ML-r²SCAN+rVV10 predicts that the (010) surface of C10H8FNO4 (space group P-1) (from the bulk band edges) has an ionization energy of 5.86 eV.
ML-HSE06 predicts that the (101) surface of Tb2CaO4 (space group P4/ncc) (from the bulk band edges) (remark: 4f levels left out) has an ionization energy of 5.82 eV.
ML-HSE06 predicts that the (110) surface of CrO3 (space group Cmcm) (from the bulk band edges) has an ionization energy of 9.40 eV.
ML-HSE06 predicts that the (210) surface of Zn5Ag2SnTe5Se3 (space group C2) (from the bulk band edges) has an ionization energy of 5.60 eV.
ML-HSE06 predicts that the (011̄5) Mg₂Al₂O₅ surface (space group R3̄m, No. 166) (from the bulk band edges) has an ionization energy of 6.79 eV.
ML-HSE06 gives the (011) SnTeSe₃ surface (space group Pnma, No. 62) (from the bulk band edges) an ionization energy of 5.04 eV.
ML-r²SCAN gives the (112) Gd₂IrO₆ surface (space group P2₁2₁2₁, No. 19) (from the bulk band edges) an ionization energy of 6.15 eV.
ML-HSE06 predicts that the (10-11) surface of SrSb2O6 (space group P-31m) (from the bulk band edges) has an ionization energy of 8.73 eV.
ML-r²SCAN+rVV10 predicts that the (011) Na₂SO₄ surface (space group Fddd, No. 70) (from the bulk band edges) has an ionization energy of 6.05 eV.
ML-HSE06 predicts that the (110) SrMnAsF surface (space group P4/nmm, No. 129) (from the bulk band edges) has an ionization energy of 3.97 eV.
ML-r²SCAN gives the (100) surface of ZnCO3 (space group P21/m) (from the bulk band edges) an ionization energy of 7.40 eV.
ML-r²SCAN+rVV10 predicts that the (022̄1) CsAlCl₃ surface (space group R3̄m, No. 166) (from the bulk band edges) has an ionization energy of 6.11 eV.
ML-r²SCAN gives the (110) surface of C4H6N2O7SSr (space group P-1) (from the bulk band edges) an ionization energy of 6.60 eV.
ML-r²SCAN+rVV10 predicts that the (312) BeGaAlSe₄ surface (space group I4̄, No. 82) (from the bulk band edges) has an ionization energy of 6.48 eV.
ML-HSE06 gives the (111̄) ScTiO₄ surface (space group C2/c, No. 15) (from the bulk band edges) an ionization energy of 7.32 eV.
ML-r²SCAN gives the (001) Ag₂ScSbO₅ surface (space group I4/mmm, No. 139) (from the bulk band edges) an ionization energy of 4.96 eV.
ML-HSE06 gives the (001) surface of MgMn2O4 (space group I41/a) (from the bulk band edges) an ionization energy of 6.26 eV.
ML-HSE06 predicts that the (210) TiO₂ surface (space group Pa3̄, No. 205) (from the bulk band edges) has an ionization energy of 8.05 eV.
ML-HSE06 predicts that the (201̄) Cu₂TiTe₂Se surface (space group C2/m, No. 12) (from the bulk band edges) has an ionization energy of 4.92 eV.
ML-r²SCAN gives the (100) Nb₄In₇CuO₂₄ surface (space group I4/m, No. 87) (from the bulk band edges) an ionization energy of 6.99 eV.
ML-r²SCAN gives the (100) YNaTeS surface (space group P2₁/c, No. 14) (from the bulk band edges) an ionization energy of 4.56 eV.
ML-HSE06 predicts that the (101) CaZn₂Cr₃Ga₃Se₁₂ surface (space group P1̄, No. 2) (from the bulk band edges) has an ionization energy of 5.83 eV.
ML-r²SCAN predicts that the (11̄0) MgMoO₄ surface (space group P1̄, No. 2) (from the bulk band edges) has an ionization energy of 7.87 eV.
ML-r²SCAN+rVV10 gives the (101̄1) BaHg₂As₂ surface (space group P3̄m1, No. 164) (from the bulk band edges) an ionization energy of 3.77 eV.
ML-HSE06 gives the (10-10) surface of Zn4InAlO7 (space group P63/mmc) (from the bulk band edges) an ionization energy of 6.99 eV.
ML-HSE06 gives the (001) surface of BaW2SeO9 (space group P21) (from the bulk band edges) an ionization energy of 8.39 eV.
ML-r²SCAN gives the (010) LiLaCl₄ surface (space group P2/c, No. 13) (from the bulk band edges) an ionization energy of 7.98 eV.
ML-r²SCAN gives the (11-1) surface of TiGe2O6 (space group C2/c) (from the bulk band edges) an ionization energy of 8.61 eV.
ML-HSE06 gives the (100) Ba₈CdGa₂SiAg₄S₁₆ surface (space group Pna2₁, No. 33) (from the bulk band edges) an ionization energy of 5.25 eV.
ML-HSE06 predicts that the (100) SnSeS₃ surface (space group P2₁/c, No. 14) (from the bulk band edges) has an ionization energy of 5.77 eV.
ML-HSE06 gives the (100) C₆H₈CdBr₂N₄ surface (space group C2/c, No. 15) (from the bulk band edges) an ionization energy of 6.61 eV.
ML-HSE06 gives the (011̄) Fe₂SrF₈ surface (space group P1̄, No. 2) (from the bulk band edges) an ionization energy of 10.50 eV.